* B$_2$CS [P$\bar{4}$m2]: ML-HSE06, on the structure from r²SCAN+rVV10 ε$_∞$ 6.97
* PtPbBr$_6$ [C2/c]: ML-r2SCAN electronic dielectric permittivity ε$_{el}$ (r2SCAN meta-GGA) 5.51
* Cd$_2$NiBeS$_4$ [I$\bar{4}$2m]: ML-r2SCAN electronic dielectric permittivity ε$_{el}$ (r2SCAN meta-GGA) 6.77
* Sc$_3$AsO$_6$ [P3]: ML-HSE06 ε$_∞$ 4.07
* CuLaCaO$_3$Cl [P4/nmm]: ML-r²SCAN and HSE06 ε$_∞$ 4.25
* MnCoO5 [C2/c]: ML-HSE06 ε$_∞$ 6.88
* V$_3$CuO$_8$ [Cm]: ML-HSE06 ε$_∞$ 7.28
* Zn$_7$Se$_6$N$_{12}$GaHF [Cm]: ML-r2SCAN electronic dielectric permittivity ε$_{el}$ (r2SCAN meta-GGA) 4.92